Rough figures, taken from calculations and perturbed at random

4H-SiC, vacancy of Si next to interstitial O / approximate HSE06 (remark: v_Si–O_i(0) can rearrange into a lower defect; v_Si–O_i can rearrange into a lower defect; v_Si can rearrange into a lower defect) / energy gain upon v_Si(0) + O_i(0) → v_Si–O_i(0): 3.19 eV